Surrogate-model predictions

## 4H-SiC [P63mc], Ga on Si's site next to N on Si's site
ML-predicted HSE06 hybrid DFT results
binding energy of the complex (positive means attraction) for E_F at midgap: 0.74 eV

## elemental silicon (Si), Ni–C complex (Ni_{i}–C_{i})
ML-HSE06 hybrid DFT results
binding energy of the complex (positive means attraction) for C_{i}^{0} + Ni_{i}^{0} → (C_{i}-Ni_{i})^{0}: 0.88 eV